{"compound": "Ca2 F6 Mn1", "space_group": "P-3m1", "method": "ML-HSE", "optical permittivity ε_opt": 2.29}